Rough figures, taken from calculations and perturbed at random

Formula & Space group & System & Method & Remark & Result \\
\hline
monoclinic Ga2O3 & - & S_O-O_i pair & approximate HSE06 & S_O–O_i(+4) can rearrange into a lower defect; S_O–O_i(+4) may not be converged; the host may rearrange around S_O–O_i(+4); S_O(+4) may not be converged; the host may rearrange around S_O(+4) & energy released by the reaction S_O(+4) + O_i(0) → S_O–O_i(+4) 1.19 eV \\
monoclinic HfO2 & - & Lu on Hf's site next to interstitial Cu & approximate HSE06 & - & binding energy of the pair in charge state -2 -0.36 eV \\
wurtzite GaN & - & C on Ga's site next to Sc on Ga's site & approximate HSE06 & - & thermodynamic +2/+1 level above the valence band 0.59 eV \\
AlN & - & interstitially diffusing Ta in charge state +2, wurtzite, unpaired electrons: 1 & approximate r2SCAN & - & diffusion barrier (within the (0 0 1) plane) 1.6 eV \\
SiC & - & interstitial Hf atoms in charge state +4, 4H & approximate r2SCAN & - & diffusion barrier (within the (0 0 1) plane) 2.25 eV \\
quartz (SiO2) & P3221 & C on O's site next to interstitial Na & approximate HSE06 & C_O–Na_i(+2) may not be converged; C_O–Na_i(+1) is lower with its parts further apart & (+2/+1) level measured from the valence band maximum 1.3 eV \\
GeO2 & P3121 & Hf migration by the interstitial mechanism, α-quartz, charge +4 & approximate HSE06 & - & long-range migration barrier (along [0 0 1]) 0.99 eV \\
zinc-blende GaAs & F-43m & Se substituting for As next to substitutional Te on the As sublattice & approximate HSE06 & the host may rearrange around Se_As–Te_As(0); at or just beyond a band edge in HSE06 & +2/0 charge-state transition energy above the VBM 1.24 eV \\
silicon & - & interstitial Cr paired with the Zn-on-Si substitution at nearest-neighbour distance & approximate HSE06 & - & transition level below conduction band (+1/0) 0.59 eV \\